Surrogate-model predictions for real and hypothetical materials (not simulated directly)

[an ML model of a dielectric-dependent hybrid + spin-orbit coupling] CaxPb1−xHfO3 (x = 0.5)/BaSnO3 heterostructure on a (001) SrTiO3 substrate (remark: this method failed a lab check): ΔEv (Ca0.5Pb0.5HfO3 relative to BaSnO3) = 1.84 eV
[an ML model of a dielectric-dependent hybrid + spin-orbit coupling] CaHfO3/NaTaxSb1−xO3 (x = 0.25) heterostructure on a (001) K0.5Na0.5Ta0.5Nb0.5O3 substrate (remark: this method failed a lab check): ΔEv (CaHfO3 relative to NaTa0.25Sb0.75O3) = 0.27 eV
[an ML model of a dielectric-dependent hybrid + spin-orbit coupling] β-AlInxGa1−xO3 (x = 0.25)/β-Al1.25In0.5Ga0.25O3 heterostructure on a (010) β-In0.25Ga1.75O3 substrate (remark: this method failed a lab check): ΔEv (β-AlIn0.25Ga0.75O3 relative to β-Al1.25In0.5Ga0.25O3) = 0.08 eV
[an ML model of a dielectric-dependent hybrid + spin-orbit coupling] BaHfxTi1−xO3 (x = 0.25)/BaTixGe1−xO3 (x = 0.75) heterostructure on a (001) KTa0.5Sb0.5O3 substrate (remark: this method failed a lab check): ΔEv (BaHf0.25Ti0.75O3 relative to BaTi0.75Ge0.25O3) = -0.17 eV
[an ML model of a dielectric-dependent hybrid + spin-orbit coupling] PbHfxTi1−xO3 (x = 0.25)/KxAg1−xTaO3 (x = 0.5) heterostructure on a (001) GdScO3 substrate (remark: this method failed a lab check): ΔEv (PbHf0.25Ti0.75O3 relative to K0.5Ag0.5TaO3) = 0.78 eV
[an ML model of a dielectric-dependent hybrid + spin-orbit coupling] β-Ga2O3/β-Al0.25In0.5Ga1.25O3 on β-Al1.5Ga0.5O3(010) (remark: this method failed a lab check): ΔEv (β-Ga2O3 relative to β-Al0.25In0.5Ga1.25O3) = -0.23 eV
[an ML model of a dielectric-dependent hybrid + spin-orbit coupling] β-Al0.5In0.25Ga1.25O3/β-AlxIn1−xGaO3 (x = 0.75) heterostructure on a (010) β-Al0.75Ga1.25O3 substrate (remark: this method failed a lab check): ΔEv (β-Al0.5In0.25Ga1.25O3 relative to β-Al0.75In0.25GaO3) = 0.09 eV
[an ML model of a dielectric-dependent hybrid + spin-orbit coupling] KNbO3/Sr0.5Pb0.5Hf0.5Ge0.5O3 heterostructure on a (001) NdGaO3 substrate (remark: this method failed a lab check): ΔEv (KNbO3 relative to Sr0.5Pb0.5Hf0.5Ge0.5O3) = -1.01 eV
[an ML model of a dielectric-dependent hybrid + spin-orbit coupling] BaxPb1−xSnO3 (x = 0.5)/BaTiO3 heterostructure on a (001) GdScO3 substrate (remark: this method failed a lab check): ΔEv (Ba0.5Pb0.5SnO3 relative to BaTiO3) = -0.18 eV
[an ML model of a dielectric-dependent hybrid + spin-orbit coupling] KTaxNb1−xO3 (x = 0.5)/KNbO3 heterostructure on a (001) CaZrO3 substrate (remark: this method failed a lab check): ΔEv (KTa0.5Nb0.5O3 relative to KNbO3) = -0.08 eV
[an ML model of a dielectric-dependent hybrid + spin-orbit coupling] Ba0.5Pb0.5SnO3/SrHfO3 on YInO3(001) (remark: this method failed a lab check): ΔEv (Ba0.5Pb0.5SnO3 relative to SrHfO3) = 0.50 eV
[an ML model of a dielectric-dependent hybrid + spin-orbit coupling] SrxPb1−xSnO3 (x = 0.5)/AgSbO3 heterostructure on a (001) PrScO3 substrate (remark: this method failed a lab check): ΔEv (Sr0.5Pb0.5SnO3 relative to AgSbO3) = -0.13 eV